compound & functional & remark & index of refraction at 633 nm \\
\hline
amorphous Sc$_{0.7}$Nb$_{0.3}$O$_{1.8}$ & ML-r²SCAN with HSE06's shift & a learned potential made the glass; this method failed a lab check & 2.17 \\
amorphous silicon magnesium oxynitride (Mg/(Si+Mg) = 0.08, N/(N+O) = 0.39) & ML-r²SCAN with HSE06's shift & a learned potential made the glass; this method failed a lab check & 1.71 \\
amorphous La$_{0.51}$Ti$_{0.3}$Ta$_{0.19}$O$_{1.84}$ & ML-r²SCAN with HSE06's shift & a learned potential made the glass; this method failed a lab check & 2.12 \\
amorphous Ni68Sc32 oxide & ML-r²SCAN with HSE06's shift & a learned potential made the glass; this method failed a lab check & 2.05 \\
amorphous Au$_{0.53}$Mg$_{0.08}$C$_{0.23}$H$_{0.16}$ (density 2.238 g/cm³) & ML-r²SCAN with HSE06's shift & a learned potential made the glass; this method failed a lab check & 2.61 \\
amorphous Hf55Si45 oxynitride with 45% N & ML-r²SCAN with HSE06's shift & a learned potential made the glass; this method failed a lab check & 2.14 \\
amorphous Sc$_{0.56}$Y$_{0.28}$Ta$_{0.16}$O$_{1.66}$ & ML-r²SCAN with HSE06's shift & a learned potential made the glass; this method failed a lab check & 2.09 \\
amorphous Si$_{0.48}$Na$_{0.35}$P$_{0.17}$O$_{1.56}$ & ML-r²SCAN with HSE06's shift & a learned potential made the glass; this method failed a lab check & 1.48 \\
amorphous Co47Te46Si7 oxide & ML-r²SCAN with HSE06's shift & a learned potential made the glass; this method failed a lab check & 2.07 \\
amorphous Fe46Hf31La23 oxynitride with 29% N & ML-r²SCAN with HSE06's shift & a learned potential made the glass; this method failed a lab check & 2.26 \\
amorphous Mg$_{0.45}$Hf$_{0.32}$Al$_{0.15}$Ti$_{0.08}$O$_{1.48}$ & ML-r²SCAN with HSE06's shift & a learned potential made the glass; this method failed a lab check & 1.90 \\
amorphous Al$_{0.76}$Zr$_{0.14}$Y$_{0.07}$La$_{0.03}$O$_{1.57}$ & ML-r²SCAN with HSE06's shift & a learned potential made the glass; this method failed a lab check & 1.80 \\
amorphous Zn$_{0.45}$Sn$_{0.42}$W$_{0.13}$O$_{1.68}$ & ML-r²SCAN with HSE06's shift & a learned potential made the glass; this method failed a lab check & 2.05 \\
amorphous aluminum magnesium oxynitride (Mg/(Al+Mg) = 0.05, N/(N+O) = 0.5) & ML-r²SCAN with HSE06's shift & a learned potential made the glass; this method failed a lab check & 1.89 \\
amorphous hafnium gallium barium boron oxynitride (Ga/(Hf+Ga+Ba+B) = 0.3, Ba/(Hf+Ga+Ba+B) = 0.22, B/(Hf+Ga+Ba+B) = 0.06, N/(N+O) = 0.34) & ML-r²SCAN with HSE06's shift & a learned potential made the glass; this method failed a lab check & 2.09 \\
amorphous Si49In35Ni16 oxynitride with 33% N & ML-r²SCAN with HSE06's shift & a learned potential made the glass; this method failed a lab check & 1.98 \\
amorphous Si68Sr32 oxide & ML-r²SCAN with HSE06's shift & a learned potential made the glass; this method failed a lab check & 1.58 \\
amorphous Zr$_{0.51}$Al$_{0.42}$Si$_{0.07}$O$_{1.79}$ & ML-r²SCAN with HSE06's shift & a learned potential made the glass; this method failed a lab check & 1.96 \\
amorphous In$_{0.54}$Ga$_{0.2}$Zn$_{0.15}$Sn$_{0.11}$O$_{1.48}$ & ML-r²SCAN with HSE06's shift & a learned potential made the glass; this method failed a lab check & 2.08 \\
amorphous Mo57N43 oxide & ML-r²SCAN with HSE06's shift & a learned potential made the glass; this method failed a lab check & 1.93 \\
amorphous Te66Mn34 oxide & ML-r²SCAN with HSE06's shift & a learned potential made the glass; this method failed a lab check & 2.13 \\
amorphous Ta$_{0.71}$In$_{0.29}$O$_{2.21}$ & ML-r²SCAN with HSE06's shift & a learned potential made the glass; this method failed a lab check & 2.08 \\
amorphous In57Zn22Ga11Zr10 oxide & ML-r²SCAN with HSE06's shift & a learned potential made the glass; this method failed a lab check & 2.09 \\
amorphous silicon-carbon-hydrogen (29 at.% Si, 35 at.% C and 36 at.% H, density 2.395 g/cm³) & ML-r²SCAN with HSE06's shift & a learned potential made the glass; this method failed a lab check & 2.36 \\